compound	symmetry	functional	result
Mg2HgTe3	Cmc21	ML-r2SCAN meta-GGA	ion-clamped dielectric constant (r²SCAN) 6.4
Cs2Fr2TeSeF12	#166	ML-HSE06 hybrid DFT	ion-clamped dielectric constant 2.2
Bi2TeS2	#160	ML-r2SCAN and r2SCAN+rVV10	ion-clamped dielectric constant 15
AgIn(SeO4)2	C2	ML-r2SCAN meta-GGA	ion-clamped dielectric constant 3.3
MgCd2SeS2	Cc	ML-r2SCAN meta-GGA	ion-clamped dielectric constant 5.0
Ca3CdSe4	Pmm2	ML-HSE06 hybrid DFT	ion-clamped dielectric constant 4.8
Ti2K3Br9	#36	ML-r2SCAN+U+rVV10 and HSE06	ion-clamped dielectric constant 3.3
Co2Cr2ScK7O12	#10	ML-HSE06 hybrid DFT	ion-clamped dielectric constant 3.6
holmium aluminate perovskite	-	ML-r2SCAN0	ion-clamped dielectric constant 3.5
MoMg2SrN4	#31	ML-r2SCAN meta-GGA	ion-clamped dielectric constant 5.0
Ce3SnO8	P4bm	ML-r2SCANh	ion-clamped dielectric constant 5.5
V4PuBa3P2O20	#2	ML-HSE06 hybrid DFT	ion-clamped dielectric constant 3.4
Pb3Zr3HfI6O26	#9	ML-r2SCAN meta-GGA	ion-clamped dielectric constant (r²SCAN) 4.4
KAgTiO3	C2/m	ML-HSE06 hybrid DFT	ion-clamped dielectric constant 3.9
Mg4Se3S	P63/mmc	ML-HSE06, on the structure from r2SCAN+D4	high-frequency dielectric constant (HSE06) 5.2
K6Cs2C4S9O3	#81	ML-HSE06 hybrid DFT	ion-clamped dielectric constant 2.8
Al3Be2P2Se3	#187	ML-r2SCAN meta-GGA	ion-clamped dielectric constant (r²SCAN) 6.4
GeSi3S8	#81	ML-r2SCAN and r2SCAN+rVV10	ion-clamped dielectric constant 5.2
O2TaF6	#3	ML-r2SCAN+rVV10 and HSE06	ion-clamped dielectric constant 2.5
InLi3AsP	#2	ML-r2SCAN meta-GGA	ion-clamped dielectric constant (r²SCAN) 8
LiAlSn2B4O12	#62	ML-HSE06 hybrid DFT	ion-clamped dielectric constant 3.0
GaCsSiO4	#96	ML-r2SCAN and HSE06	ion-clamped dielectric constant 2.6
CaSn5Te6	C2/m	ML-r2SCAN and r2SCAN+rVV10	ion-clamped dielectric constant 29
SnI2O6	#4	ML-r2SCAN and HSE06	ion-clamped dielectric constant 3.9
Ga2Ba3N4	#15	ML-r2SCAN meta-GGA	ion-clamped dielectric constant 6.5
MnTiGeO5	P-1	ML-r2SCAN meta-GGA	ion-clamped dielectric constant (r²SCAN) 4.8
LiCuMnO4	Imma	ML-HSE06 hybrid DFT	ion-clamped dielectric constant 5.8
Fe2(SO3)3	P63/m	ML-r2SCAN+U and HSE06	ion-clamped dielectric constant 3.3
USr2Rb3S6	#12	ML-r2SCAN and r2SCAN+rVV10	ion-clamped dielectric constant 4.2
Lu2Al2Te3Se3	R-3c	ML-r2SCAN meta-GGA	ion-clamped dielectric constant (r²SCAN) 6.2
Mo9Zr6P6O50	#2	ML-HSE06 hybrid DFT	ion-clamped dielectric constant 3.8
La2MnZrO6	P21/c	ML-r2SCAN and HSE06	ion-clamped dielectric constant 4.4